Machine-learning estimates, not calculations

When a PtGe(101) [Pnma]/TiO2(110) [P42/mnm] junction is calculated with estimated r2SCAN+rVV10 (remark: this method failed a lab check: work of separation), the ideal work of separation is 0.7 J m⁻².

When an Au(111) [Fm-3m]/YPtSb(110) [F-43m] junction is calculated with estimated r2SCAN+rVV10 (remark: this method failed a lab check: work of separation), the ideal work of separation is 2.1 J m⁻².